Surrogate-model predictions

With estimated r2SCAN, we obtain for C atom at an interstitial site carrying total charge -2 in Si2N2O (Cmc21) (orthorhombic) a migration barrier of 1.9 eV.
With surrogate r2SCAN, we obtain for C_int in charge state -2 in Y3Al5O12 (garnet) an activation energy for migration of 1.32 eV.
Calculations on Te(O) diffusing via V(O) with charge +2 in Sc2O3 (bixbyite) with estimated HSE06 yield a long-range migration barrier of 2.49 eV.
With ML-predicted r2SCAN, we obtain for Sb(i) with charge +3 in ZrSiO4 (zircon-type) a migration energy of 1.47 eV.
Calculations on La(Zn) diffusing via V(Zn) in the -1 charge state in zinc-blende ZnSe with ML-estimated r2SCAN yield a migration barrier of 1.83 eV.
Calculations on the interstitial Cu atom [0] in MgO (rock-salt) with ML-estimated HSE06 yield a kinetic barrier to long-range diffusion of 0.46 eV.
Calculations on Cr migration by the interstitial mechanism in HfZrO4 (Pc) (ordered ferroelectric, charge +3) with ML-HSE06 yield a migration energy of 2.76 eV.
With ML-estimated HSE06, we obtain for mobile interstitial Cu [0] in GeO2 (P3121) (α-quartz) a kinetic barrier to long-range diffusion of 0.25 eV.
Calculations on migration of interstitial Re in HfSiO4 (I41/amd) (zircon-type, charge +1) with surrogate r2SCAN yield a long-range migration barrier of 1.49 eV.
Calculations on As in interstitial configuration [0] in SiC (F-43m) (3C) with ML-r2SCAN yield a migration barrier of 1.66 eV.
With surrogate HSE06, we obtain for S on interstitial sites, q = -2 in WSe2 (P63/mmc) (bulk 2H) a rate-limiting migration barrier of 1.47 eV.
Calculations on the As_Si–V_Si complex [-2] in silicon with surrogate r2SCAN yield a migration barrier of 1.08 eV.